Crystal  Space group  Theory  me* [mₑ]
NaSbBr4  P2/c  ML-r²SCAN+rVV10  0.92